Approximate values from a learned model for possibly hypothetical materials (not first-principles results):

Calculations on zinc telluride (110) grown on cadmium telluride (111)B with ML-r2SCAN+rVV10 with HSE06 band edges yield a CBO (ZnTe relative to CdTe) of 0.81 eV.
With ML-r2SCAN+rVV10 with HSE06 band edges, we obtain for barium oxide (100) grown on Bi2Al4O9(010) a CBO (BaO relative to Bi2Al4O9) of 0.83 eV.
Calculations on yttrium iodide (0001) grown on sodium bromide (100) with ML-r2SCAN+rVV10 with HSE06 band edges yield a CBO (YI3 relative to NaBr) of -1.94 eV.
Calculations on calcium cyanamide (01-12) grown on cubic lanthanum aluminate (110) with ML-r2SCAN+rVV10 with HSE06 band edges yield a CBO (CaCN2 relative to LaAlO3) of 0.97 eV.
Calculations on cubic carbon(100) grown on CZTS(100) with ML-r2SCAN+rVV10 with HSE06 band edges yield a CBO (C relative to Cu2ZnSnS4) of 3.31 eV.
With ML-r2SCAN+rVV10 with HSE06 band edges, we obtain for potassium iodide (100) grown on gallium arsenide (100) a CBO (KI relative to GaAs) of 1.31 eV.
With ML-r2SCAN+rVV10 with HSE06 band edges, we obtain for barium germanate (001) grown on Ca2AsI(0001), lattice match 2 a CBO (BaGeO3 relative to Ca2AsI) of 1.36 eV.
With ML-r2SCAN+rVV10 with HSE06 band edges, we obtain for InSbS3(001) grown on magnesium oxide (100) a CBO (InSbS3 relative to MgO) of -4.59 eV.
Calculations on silica(100) (P4_12_12) grown on potassium niobate (010) with ML-r2SCAN+rVV10 with HSE06 band edges yield a CBO (SiO2 relative to KNbO3) of 3.17 eV.
Calculations on magnesium telluride (10-10) grown on strontium oxide (100) with ML-r2SCAN+rVV10 with HSE06 band edges yield a CBO (MgTe relative to SrO) of -0.23 eV.
With ML-r2SCAN+rVV10 with HSE06 band edges, we obtain for LaCuO2(01-12) grown on NdSF(001) (remark: 4f levels left out) a CBO (LaCuO2 relative to NdSF) of 1.82 eV.
With ML-r2SCAN+rVV10 with HSE06 band edges, we obtain for Zn2PN3(100) grown on strontium pyroborate (100), lattice match 3 a CBO (Zn2PN3 relative to Sr2B2O5) of -0.25 eV.
Calculations on tantalum(V) nitride (001) grown on hexagonal silicon nitride (0001) with ML-r2SCAN+rVV10 with HSE06 band edges yield a CBO (Ta3N5 relative to Si3N4) of -4.03 eV.
Calculations on barium magnesium niobate (11-20) grown on Er2WO6(100) (P2/c), lattice match 2 with ML-r2SCAN+rVV10 with HSE06 band edges (remark: 4f levels left out) yield a CBO (Ba3MgNb2O9 relative to Er2WO6) of 0.00 eV.
With ML-r2SCAN+rVV10 with HSE06 band edges, we obtain for ZnO2H2(001) grown on iron diarsenide (101) a CBO (ZnO2H2 relative to FeAs2) of 0.91 eV.
With ML-r2SCAN+rVV10 with HSE06 band edges, we obtain for strontium titanate (110) grown on lead metaantimonate (11-20) a CBO (SrTiO3 relative to PbSb2O6) of -0.29 eV.
Calculations on Ima2 Ba2In2O5(100) on P-4m2 InGaAs2(001) [zincblende (100)] with ML-r2SCAN+rVV10 with HSE06 band edges yield a CBO (Ba2In2O5 relative to InGaAs2) of 0.76 eV.
Calculations on orthorhombic strontium zirconate (001) grown on tin dioxide (101) with ML-r2SCAN+rVV10 with HSE06 band edges yield a CBO (SrZrO3 relative to SnO2) of 2.10 eV.
Calculations on P31c Si3N4(10-10) on I41/amd GdVO4(110) with ML-r2SCAN+rVV10 with HSE06 band edges (remark: 4f levels left out) yield a CBO (Si3N4 relative to GdVO4) of 4.10 eV.
With ML-r2SCAN+rVV10 with HSE06 band edges, we obtain for P-3m1 CaMg2Bi2(0001) on F-43m AlAs(110) a CBO (CaMg2Bi2 relative to AlAs) of -0.04 eV.
Calculations on iridium triarsenide (100) grown on titanium dioxide (110) (P4_2/mnm) with ML-r2SCAN+rVV10 with HSE06 band edges yield a CBO (IrAs3 relative to TiO2) of 0.51 eV.
Calculations on lanthanum indate (001) grown on tetragonal lead titanate (100) with ML-r2SCAN+rVV10 with HSE06 band edges yield a CBO (LaInO3 relative to PbTiO3) of 0.85 eV.
With ML-r2SCAN+rVV10 with HSE06 band edges, we obtain for Fm-3m BaSe(100) on Fd-3m Si(111), fit 2 a CBO (BaSe relative to Si) of -0.13 eV.
Calculations on Cmc21 BaZnF4(010) on Pbam PbZrO3(001) with ML-r2SCAN+rVV10 with HSE06 band edges yield a CBO (BaZnF4 relative to PbZrO3) of 0.49 eV.
Calculations on SrIn2P2(10-10) grown on iron borate (0001) with ML-r2SCAN+rVV10 with HSE06 band edges yield a CBO (SrIn2P2 relative to FeBO3) of 0.21 eV.
Calculations on Fm-3m SnF3(110) on P2/c LuTaO4(010) with ML-r2SCAN+rVV10 with HSE06 band edges yield a CBO (SnF3 relative to LuTaO4) of -0.85 eV.
With ML-r2SCAN+rVV10 with HSE06 band edges, we obtain for hexagonal cadmium sulfide (10-10) grown on lithium hydride (100) a CBO (CdS relative to LiH) of -1.61 eV.
Calculations on cadmium cyanamide (11-20) grown on lead chlorofluoride (001) with ML-r2SCAN+rVV10 with HSE06 band edges yield a CBO (CdCN2 relative to PbClF) of 1.75 eV.
With ML-r2SCAN+rVV10 with HSE06 band edges, we obtain for Ba2NF(0001) grown on Ba4As2O(001) a CBO (Ba2NF relative to Ba4As2O) of 0.45 eV.
With ML-r2SCAN+rVV10 with HSE06 band edges, we obtain for magnesium cyanamide (01-12) grown on RbYS2(10-14) a CBO (MgCN2 relative to RbYS2) of 1.09 eV.
With ML-r2SCAN+rVV10 with HSE06 band edges, we obtain for Pm-3m SrTiO3(100) on Pm-3m CsBr(100) a CBO (SrTiO3 relative to CsBr) of -2.25 eV.
Calculations on P4/nmm SnO(001) on I4/mmm Sr2TiO4(001) with ML-r2SCAN+rVV10 with HSE06 band edges yield a CBO (SnO relative to Sr2TiO4) of -2.28 eV.